Estimated by a model fitted to DFT

Q: What does ML-predicted HSE06 give for an arsenic–magnesium defect pair (As_N–Mg_Si) in β-Si3N4?
A: The binding energy (positive if they attract) (As_N(+1) + Mg_Si(-1) → As_N–Mg_Si(0)) is 2.61 eV.

Task: estimate the ML-predicted HSE06 result for a palladium–nitrogen defect pair (Pd_Si–N_i) in diamond cubic Si.
Answer: binding energy (positive if they attract) (Pd_Si(0) + N_i(+1) → Pd_Si–N_i(+1)) 1.28 eV

Task: estimate the ML-predicted HSE06 result for a copper–tellurium defect pair (Cu_Ga–Te_N) in wurtzite GaN.
Answer: binding energy (positive if they attract) (Cu_Ga(-2) + Te_N(+1) → Cu_Ga–Te_N(-1)) 1.78 eV

Q: What does surrogate HSE06 give for Al on C's site next to Mg on Si's site in 4H-SiC (P63mc)?
A: The binding energy (positive if they attract) (between neutral defects) is 2.3 eV.

Task: estimate the ML-predicted HSE06 result for an arsenic–fluorine defect pair (As_Hf–F_O) in monoclinic HfO2 (P21/c, No. 14).
Answer: binding energy (positive if they attract) (As_Hf(-3) + F_O(-1) → As_Hf–F_O(-4)) 1.55 eV

Task: estimate the ML-estimated HSE06 result for Ca on Ga's site next to Mg on Ga's site in β-Ga2O3 (C2/m).
Answer: binding energy (positive if they attract) (Ca_Ga(0) + Mg_Ga(0) → Ca_Ga–Mg_Ga(0)) 0.55 eV

Task: estimate the ML-predicted HSE06 result for a selenium–zirconium defect pair (Se_N–Zr_Al) in 2H-AlN.
Answer: binding energy (positive if they attract) (Se_N(+1) + Zr_Al(0) → Se_N–Zr_Al(+1)) 0.41 eV

Q: What does ML-estimated HSE06 give for a vacancy–sodium defect pair (Vac_Si–Na_i) in alpha-quartz SiO2 (P3221, No. 154)?
A: The binding energy (positive if they attract) (v_Si(0) + Na_i(+1) → v_Si–Na_i(+1)) is 0.27 eV.

Task: estimate the ML-estimated HSE06 result for a potassium–sodium defect pair (K_i–Na_i) in zinc-blende GaAs.
Answer: binding energy (positive if they attract) (K_i(+1) + Na_i(+1) → K_i–Na_i(+2)) -0.24 eV

Task: estimate the ML-predicted HSE06 result for a cobalt–lithium defect pair (Co_i–Li_i) in theta-Al2O3 (C2/m, No. 12).
Answer: binding energy (positive if they attract) (Co_i(0) + Li_i(+1) → Co_i–Li_i(+1)) 0.29 eV

Q: What does estimated HSE06 give for a carbon–hydrogen defect pair (C_i–H_i) in monoclinic ZrO2 (P21/c, No. 14)?
A: The binding energy (positive if they attract) (Fermi level at the host's own trapped hole's level) is -0.32 eV.

Q: What does ML-estimated HSE06 give for a magnesium–titanium defect pair (Mg_B–Ti_B) in hexagonal BN?
A: The binding energy (positive if they attract) (Fermi level at mid-gap) is 1.7 eV.

Q: What does ML-HSE06 give for a niobium–vacancy defect pair (Nb_Mg–Vac_O) in rock-salt MgO?
A: The binding energy (positive if they attract) (between neutral defects) is 0.81 eV.

Task: estimate the ML-HSE06 result for Al on Zn's site next to Cu on Zn's site in zinc-blende ZnS (F-43m).
Answer: binding energy (positive if they attract) (Al_Zn(+1) + Cu_Zn(-1) → Al_Zn–Cu_Zn(0)) 0.51 eV

Task: estimate the ML-HSE06 result for a chromium–copper defect pair (Cr_i–Cu_i) in diamond (C).
Answer: binding energy (positive if they attract) (Cr_i(+1) + Cu_i(0) → Cr_i–Cu_i(+1)) 2.34 eV

Task: estimate the surrogate HSE06 result for an iron–molybdenum defect pair (Fe_In–Mo_In) in c-In2O3.
Answer: binding energy (positive if they attract) (Fe_In(0) + Mo_In(+2) → Fe_In–Mo_In(+2)) 0.56 eV

Task: estimate the ML-estimated HSE06 result for a selenium–fluorine defect pair (Se_W–F_i) in 2H-WSe2.
Answer: binding energy (positive if they attract) (Se_W(0) + F_i(-1) + h⁺ → Se_W–F_i(0)) 0.13 eV